Surrogate-model predictions

tetragonal SrTiO3, Si_Ti-N_i pair by estimated HSE06 => binding energy (attraction positive) for Si_Ti(0) + N_i(+3) → Si_Ti–N_i(+3) 0.63 eV
HfO2 in Pca21, substitutional Sc on the Hf site directly beside Li at a site normally held by Hf by ML-HSE06 (remark: shallow levels aren't counted) => (-1/-2) level measured from the valence band maximum 1.46 eV